Neural-network predictions for materials that may not exist (not simulated directly):

crystal & symmetry & case & theory & remark & result \\
\hline
Ba2FeO3 & Pnma & - & ML-r2SCAN+rVV10 & - & hole effective mass along the c axis 9.8 m₀ \\
Ti$_4$Ir$_2$RuRh & R3m & - & ML-r2SCAN & - & lowest-energy plasmon 12.1 eV \\
Fr$_2$TeO$_2$Cl$_4$ & C2/m & - & ML-r2SCAN+rVV10 shifted to the HSE06 gap & - & estimated offset of the absorption onset above the band gap 0.334 eV \\
LiAsFeF$_6$ & P-3 & - & ML-r2SCAN+U and HSE06 & - & single-crystal elastic constant C13 26 GPa \\
CaRh$_2$GeO$_6$ & C2/c & - & ML-r2SCAN shifted to the HSE06 gap & - & long-wavelength birefringence 0.167 \\
La$_4$MnCdCoCuPd$_8$ & Amm2 & - & ML-r2SCAN & - & figure of merit ρλ along the optimal transport axis 24.2 ×10⁻¹⁶ Ω m² \\
C$_{10}$H$_{12}$CuN$_2$O$_8$Mo$_2$ & P2$_1$/c & - & ML-r2SCAN+rVV10 & - & B 21 GPa \\
La4RhSn8 & Pmm2 & - & ML-r2SCAN & - & density of states at the Fermi level 0.497 per eV per atom \\
BaCoS2 & P21/m & Sm on Ba's site, in the growth that favours it most & ML-r2SCAN with HSE06 band edges & further charges may be stable & defect formation energy at the valence band maximum (q = 0) 1.49 eV \\
lanthanum oxide (La$_2$O$_3$) & R-3c & - & ML-r2SCAN & - & largest phonon frequency in the Brillouin zone 540 1/cm \\
BaSrS$_4$O$_{14}$ & P-1 & - & ML-r2SCAN & - & largest gap in the vibrational density of states (VDOS) 212 1/cm \\
Ca6CoRh2 & P21/c & - & ML-r2SCAN & - & figure of merit ρλ along the optimal transport axis 34.0 ×10⁻¹⁶ Ω m² \\